Estimates for ideal, clean interfaces

| compound | theory | remark | result |
|---|---|---|---|
| cubic V3Sb(111)/cubic PtAl(111) interface | estimated r²SCAN+rVV10 | - | work of interfacial separation 4.39 J/m2 |
| tetragonal Nb3Si2(110)/tetragonal AlInP2(100) [zincblende (110)] interface | estimated r²SCAN+rVV10 | this method failed a lab check: work of separation | work of interfacial separation 2.74 J/m2 |
| cubic ScS(100)/hexagonal Pt2B(10-10) interface | estimated r²SCAN+rVV10 | - | work of interfacial separation 2.3 J/m2 |
| C15 NdMg2(100)/cubic RuAl(110) interface | estimated r²SCAN+rVV10 | - | work of interfacial separation 3 J/m2 |
| interface between Ga(010) and C-terminated tungsten carbide-type WC(0001) | estimated r²SCAN+rVV10 | this method has passed no lab check, and failed one on pairs that react | work of separation (WoS) 3.62 J/m2 |
| F-43m GaP(110) on Cmcm DyCl3(010) | estimated r²SCAN+rVV10 | - | work of interfacial separation 0.21 J/m2 |
| WC-type MoP(0001)/cubic TiW(100) [bcc (100)] interface | estimated r²SCAN+rVV10 | - | work of interfacial separation 4.99 J/m2 |
| Td-WTe2(001)/cubic NbO(100) interface | estimated r²SCAN+rVV10 | - | work of interfacial separation 1.41 J/m2 |
| tetragonal Zr3Te(100)/cubic KMnF3(100) interface | estimated r²SCAN+rVV10 | this method failed a lab check: work of separation | work of interfacial separation 2.23 J/m2 |
| orthorhombic Al2TiO5(010)/rhombohedral CsGeI3(11-20) interface | estimated r²SCAN+rVV10 | - | work of interfacial separation 0.46 J/m2 |
| cubic TbHg(100)/cubic AuZn(110) interface | estimated r²SCAN+rVV10 | - | work of interfacial separation 2.53 J/m2 |
| interface between La(111) and ZrO2(100) (polar orthorhombic hafnia type) | estimated r²SCAN+rVV10 | this method failed a lab check: a work of adhesion's change between two substrates | work of separation (WoS) 1.8 J/m2 |
| 1:2 ordered perovskite Ba3MgNb2O9(11-20)/α-ZnAl2S4(110) interface | estimated r²SCAN+rVV10 | - | work of interfacial separation 1.13 J/m2 |
| tetragonal CuAl2(101)/bcc Nb(110) interface | estimated r²SCAN+rVV10 | - | work of interfacial separation 3.53 J/m2 |
| Im-3m Fe(111) on Fm-3m MgO(100) | estimated r²SCAN+rVV10 | this method failed a lab check: work of separation | work of interfacial separation 0.92 J/m2 |
| α-MoGe2(100)/bcc Nb(110) interface | estimated r²SCAN+rVV10 | - | work of interfacial separation 3.93 J/m2 |